crystal	space group	case	method	remark	result
LaNbRhFe	#164	-	ML-DFT-r2SCAN	-	plasma frequency 2.8 eV
Fm3̄m SrF₂ (111)/Fm3̄m KF (100) junction	-	-	ML-r2SCAN+rVV10	this method failed a lab check	work of separation 0.3 J/m²
Rb₄Li₃U₂PaAl₂Te₁₂	#2	-	ML-r2SCAN+rVV10	-	mean electron effective mass 9 electron masses
Ta₂GeB₂TeS₉	#26	-	ML-DFT-HSE06	-	estimated band gap 1.0 eV
Ba₃Tb₄S₉	#155	(011̄2) slab	an ML model of the study of adsorption in HSE06+D4 (starting from r2SCAN's structures)	-	adsorption energy of F by HSE06+D4 -0.3 eV
SnV₂Br₆	#12	-	ML-r2SCAN+rVV10	-	shear modulus 9 GPa
amorphous As51Mg49 oxynitride with 15% N	-	-	an ML model of a learned potential	-	density 3.7 g/cm³
BaYGe2	P21/c	(011) surface	ML-DFT-r2SCAN	-	work function 2.4 eV
Mg₄H	#221	-	ML-DFT-r2SCAN	-	estimated band gap 0.0 eV
monolayer MoSe2 on NiSi2(111)	-	-	ML-r2SCAN+rVV10	-	unrelaxed work of separation 0.4 J/m²
AlN (0001)/Hf₃Ge₂ interface	-	-	ML-r2SCAN with HSE06 band edges	this method failed a lab check	electron barrier 2.1 eV
3C-SiC (110)/Yb interface	-	-	ML-DFT-r2SCAN	-	interface energy 1.3 J/m²
non-crystalline Sb₁₇Te₈₃	-	-	ML-r2SCAN with HSE06's shift	a learned potential made the glass; this method failed a lab check	estimated Tauc gap 0.5 eV
(Gd,Ce)Ox-inserted amorphous SiO₂/HfO₂ (inserted cations: 75% Gd, 25% Ce)	-	-	ML-DFT-r2SCAN	a learned potential made the glass; this method failed a lab check; the HfO2 is largely crystalline	threshold shift -0.48 V
bilayer TiNbTe4	-	-	ML-r2SCAN+rVV10	this method failed a lab check	work of separation 0.37 J/m²
CsVF4·2H2O	C2/c	(100) surface, from the bulk band edges	ML-DFT-HSE06	-	ionization potential 5.5 eV
Y2Cu2Sn3	Cmcm	-	ML-DFT-r2SCAN	-	estimated band gap 0.0 eV
WAu₆Pd₅	#65	Vac(Pd)⁰, Pd-rich limit	ML-DFT-r2SCAN	-	formation energy 1.0 eV
MgInAsSe	#160	-	ML-DFT-HSE06	-	electronic permittivity 7.0
BaInScO4	P-1	-	ML-DFT-HSE06	-	electronic permittivity 3.6
BaSrZrO₄	#107	-	ML-r2SCANh	without LO-TO splitting	highest zone-center phonon frequency 603 cm⁻¹
amorphous Zr41Hf25Si25Al9 oxide	-	-	ML-r2SCAN with HSE06's shift	a learned potential made the glass; this method failed a lab check	estimated Tauc gap 5.4 eV
ZnSO₄	#63	-	ML-DFT-r2SCAN	-	mean electron effective mass 0.4 electron masses
Pb₅Al₅O₁₄	#1	-	ML-DFT-PBEsol	-	shear modulus 41 GPa
La (001)/In₂O₃ (112̄0) (corundum structure)	-	-	ML-r2SCAN+rVV10	this method failed a lab check	work of separation 3.5 J/m²
F4̄3m BP (111)B/P6₃/mmc MoTe₂ (0001), lattice match 2	-	-	ML-r2SCAN+rVV10 with HSE06 band edges	-	valence offset (film less substrate) -0.2 eV
La₆Co₂Ni	#162	-	ML-r2SCAN+rVV10	-	formation energy 0.0 eV per atom
non-crystalline Sb₃₆Ge₂₄Se₄₀	-	-	ML-r2SCAN+rVV10	a learned potential made the glass	Young's modulus 28 GPa
Co	#217	dilute-limit W incorporation	ML-DFT-r2SCAN	-	heat of solution from its element 0.5 eV
Cs₂S	#157	-	ML-DFT-r2SCAN	-	formation energy -1.2 eV per atom
Al3TaMo3N8	Cmcm	-	ML-DFT-r2SCAN	-	formation energy -1.1 eV per atom
Fm-3m LaS(100) on P42/mnm MgH2(100), fit 2	-	-	ML-r2SCAN+rVV10	this method failed a lab check	work of separation 0.7 J/m²